## dirubidium selenide (Fm-3m), 300 K
ML-r2SCAN+rVV10 results
kL (no isotope scattering): 2.46 W/(m·K)

## NiSnSbIrO₆ (P2₁2₁2)
ML-r²SCAN results
directionally averaged lattice thermal conductivity κl at 300 K for a monoisotopic composition (Peierls–Boltzmann equation, r2SCAN): 3.3 W/(m·K)

## RuGeO₃ (C2/c), 300 K
ML-r2SCAN+U results
kL (no isotope scattering): 21.2 W/(m·K)

## InGeSbO₆ (P4₂nm), 300 K
ML-r²SCAN results
kL (no isotope scattering): 19.8 W/(m·K)

## Ti₃V₂O₉ (C2/c), 300 K
ML-r2SCAN+U results
kL (no isotope scattering): 6.6 W/(m·K)

## Sr3Fe2Ge6N12 (Imm2), at 300 K
ML-r²SCAN results
kL (no isotope scattering): 2.96 W/(m·K)

## CaInPTe (R3m), temperature: 300
ML-r2SCAN+rVV10 results
directionally averaged lattice thermal conductivity κl at 300 K for a monoisotopic composition (Peierls–Boltzmann equation, r2SCAN): 3.7 W/(m·K)

## Li₂SrCr₂Se₅ (P3m1), temperature: 300
ML-r²SCAN results
directionally averaged lattice thermal conductivity κl at 300 K for a monoisotopic composition (Peierls–Boltzmann equation, r2SCAN): 3.8 W/(m·K)

## Mg₂TeSe (Imm2)
ML-r2SCAN+rVV10 results
directionally averaged lattice thermal conductivity κl at 300 K for a monoisotopic composition (Peierls–Boltzmann equation, r2SCAN): 12.1 W/(m·K)

## NdGeTaO₆ (Pna2₁), temperature: 300
ML-r²SCAN results
directionally averaged lattice thermal conductivity κl at 300 K for a monoisotopic composition (Peierls–Boltzmann equation, r2SCAN): 7.0 W/(m·K)

## GaSi3N5 (P63/m), temperature: 300
ML-r²SCAN results
directionally averaged lattice thermal conductivity κl at 300 K for a monoisotopic composition (Peierls–Boltzmann equation, r2SCAN): 63 W/(m·K)

## HfSn₇O₁₆ (P2/m), temperature: 300
ML-r²SCAN results
directionally averaged lattice thermal conductivity κl at 300 K for a monoisotopic composition (Peierls–Boltzmann equation, r2SCAN): 29.7 W/(m·K)